Estimates, from a fitted model

For each compound: ML-estimated energy gap [eV]; ML-estimated melting point T_m [kelvin]
Pb0.9Sr0.1Se = 0.43 1317
Sr<sub>0.6</sub>Mg<sub>0.4</sub>O = 5.7 2111
Li<sub>7</sub>N<sub>2</sub>Br = 2.7 1081
K<sub>4</sub>PbBr<sub>6</sub> = 3.8 787
KHgBiS3 = 1.8 895
SrLa<sub>2</sub>Ti<sub>2.7</sub>Si<sub>0.3</sub>O<sub>10</sub> = 3.5 1893
Cs<sub>2</sub>SiSe<sub>3</sub> = 2.9 926
Ga2SiPbS6 = 2.8 1150
Gd(AlS<sub>2</sub>)<sub>3</sub> = 2.9 1464
Cu<sub>0.475</sub>Zn<sub>0.025</sub>GePb<sub>1.75</sub>S<sub>4</sub> = 1.6 1042
CsIn<sub>0.79</sub>W<sub>1.21</sub>O<sub>6</sub> = 4.3 1284
K<sub>3</sub>Nb<sub>2</sub>CuAs<sub>12</sub> [No. 14] = 1.0 1017
NaScTe0.1Se1.9O6 = 5.1 1114
Mo<sub>0.3</sub>Si<sub>0.7</sub>S<sub>2</sub> = 1.7 1160
Ba<sub>2</sub>Te<sub>2</sub>P<sub>2</sub>O<sub>11</sub> = 4.6 1312
Rb<sub>4</sub>PbI<sub>6</sub> = 3.2 780
GdYO<sub>3</sub> = 5.8 2485
LaCu<sub>3</sub>S<sub>3</sub> = 1.6 1422
Zn0.95Ca0.05O = 3.3 1965
KTlS2 = 2.3 911
Tl<sub>4</sub>PbF<sub>6</sub> = 3.8 664
ZnO<sub>0.25</sub>Se<sub>0.75</sub> = 2.3 1578
Nb<sub>3</sub>TlFeCl<sub>11</sub> = 1.2 797
KPPbO<sub>4</sub> = 4.5 1142